Compound, Space group, Case, Functional, Remark, Result
TiV2Si6, C222, (001) surface, ML-DFT (r2SCAN), -, surface energy per unit area 2.15 J/m^2
KNd₄B₁₂Te₃N₁₇, C2/m, -, ML-r2SCAN+rVV10, -, conduction-band effective mass 0.68 m_e
molybdenum, -, Ti in dilute solid solution, ML-DFT (r2SCAN), -, solution enthalpy referenced to the pure solute element -0.98 eV
amorphous 47.6In₂O₃·36.5SiO₂·11.1Ga₂O₃·4.8HfO₂, -, -, ML-r2SCAN+rVV10, a learned potential made the glass, dens. 5.73 g/cm³
Ti₂Nb₁₂VCo₃, P-6m2, -, ML-DFT (r2SCAN), -, electrical resistivity at 300 K 88 μΩ·cm
Ba₂CaIn₂P₄, C2/m, 300 K, ML-r2SCAN+rVV10, -, κL (isotopically pure) 2.27 W/(m·K)
BaB₄N₅H, Pnma, -, ML-DFT (r2SCAN), -, conduction-band effective mass 0.86 m_e
In₂Cu₄Bi₂MgSiO₆, Cmcm, -, ML-DFT (r2SCAN), -, bulk elastic modulus 72 GPa
Ni₃Si/diamond(100) Schottky junction, -, -, ML-DFT (r2SCAN), -, interfacial energy per unit area (γ_int) 3.82 J/m^2
Tm₅Y₃O₁₂, R-3, temperature: 300, ML-DFT (r2SCAN), -, "average lattice thermal conductivity κL at room temperature without isotope scattering (Boltzmann transport equation, r2SCAN) 12.2 W/(m·K)"
Sr₂CoFeO₆, I4/mmm, "neutral O vacancy, oxygen-rich environment", ML-r2SCAN+U, -, formation enthalpy 0.50 eV
amorphous 55.8SiO₂·16.3Al₂O₃·27.9SrO, -, -, ML-DFT (r2SCAN), a learned potential made the glass, static relative permittivity 7.21
YAgOSe, P4/nmm, -, ML-DFT (r2SCAN), -, effective mass of holes 0.72 m_e
amorphous Si67Sr33 oxynitride with 40% N, -, -, ML-DFT (r2SCAN), a learned potential made the glass, formation energy per atom -2.29 eV/atom
interface between ZrNi and a-HfO₂, -, -, ML-DFT (r2SCAN), a learned potential made the glass, work of adhesion Wad for rigid separation 3.31 J/m^2
"Ge/SiGe (Ge content 3.125%) interface, strained to GaAs (001)", -, -, ML-HSE06 + spin-orbit coupling, this method failed a lab check, barrier height for holes going from Ge to Si₀.₉₆₈₇₅Ge₀.₀₃₁₂₅ 0.59 eV
Ti4NbN5, I4/mmm, "neutral N vacancy, N-rich", ML-DFT (r2SCAN), -, formation enthalpy 1.83 eV
calcium orthosilicate, Cmce, "Li interstitial, Δμ at the growth limit of lowest defect ΔHf", ML-r2SCAN with HSE06 band edges, further charges may be stable, formation energy with the Fermi level at midgap 1.56 eV
C9H12Cl2MgN4, P-1, -, ML-r2SCAN+rVV10, -, effective mass of holes 7.1 m_e
ScGa(YO₃)₂, R-3, -, ML-hybrid DFT (HSE06), -, predicted band-gap energy 6.38 eV
Si0.5Ge0.5/Ge0.875Sn0.125 on Ge0.9Sn0.1(001), -, -, ML-HSE06 + spin-orbit coupling, this method failed a lab check, barrier height for holes going from Si₀.₅Ge₀.₅ to Ge₀.₈₇₅Sn₀.₁₂₅ -0.32 eV
Ag₂SiSe₃, Cmc2₁, Se antisite on the Si site, ML-hybrid DFT (HSE06), further charges may be stable, (-1/0) acceptor level above the valence band 0.88 eV
Ba₄Sr₁₄O₂₃, Cmmm, "O vacancy (V_O) diffusion, path: the easiest", ML-r2SCAN on a learned potential's paths, -, activation energy for migration 1.17 eV
anti-K2NiF4-type Ca₄Bi₂O, -, Er incorporated on the Ca sublattice, ML-r2SCAN+rVV10 with HSE06 band edges, further charges may be stable; 4f levels left out, (0/+1) donor level above the valence band 1.42 eV